Estimates, from a fitted model

Columns: ML-estimated energy gap [electronvolts]; ML-estimated bulk modulus [gigapascals]; ML-estimated Debye temperature [kelvins]; ML-estimated high-frequency dielectric constant; ML-estimated thermal expansion coefficient α [ppm/°C]
Ga3P 1.0, 58, 312, 15.9, 13.6
Yb0.8Y3.2TiTe4O4 0.23, 53, 230, 8.5, 14.6
Ba0.9Sr0.1S 3.7, 47.4, 244, 4.45, 14.0
Ba0.2Sr1.8CdTeO6 3.9, 128, 386, 3.68, 10.4
I6Na2Te (space group P21/c) 1.6, 13.7, 120, 5.4, 36.9
Zr0.3Ti0.7Se2 0.15, 39.4, 227, 15.0, 16.1
Ga7Al4Sb11 1.1, 58, 279, 12.4, 6.0
Bi2Co3Dy3O12 1.5, 130, 370, 5.7, 8.9
CuNaSe3Sn 1.2, 31.7, 187, 7.7, 18.4
CeSO 2.2, 104, 353, 5.8, 12.8
ZnCa2B2O6 (space group Pca21) 5.0, 95, 485, 2.95, 10.3
FeAs0.8Sb1.2 (space group Pnnm) 0.06, 99, 397, 22.0, 11.8
PdBi2Se4 0.35, 38.1, 156, 17.5, 14.0
BaLa2Se0.32Te3.68 1.6, 41.1, 178, 7.9, 13.7
Br6FeNaRb2 1.7, 17.9, 152, 3.45, 30.6
Hg2Ag3In3Se8 0.9, 42.9, 156, 8.3, 5.0
Mn2YC10IO10 (space group P-1) 3.7, 34.5, 289, 2.89, 8.2
BiScSCl4 2.5, 24.9, 187, 4.52, 19.2
Br2O5 3.8, 17.1, 222, 3.78, 43.6
Te3PbI4 1.3, 16.1, 115, 9.1, 30.3
N2Se3 2.0, 15.3, 166, 7.0, 31.7
Sb2.7As0.3S2 1.0, 36.0, 211, 16.7, 16.6
BeHf6K3Br15 (space group C2/c) 1.3, 22.4, 157, 5.01, 24.4
ZnFe0.5Sc1.5O4 2.7, 178, 577, 4.13, 8.1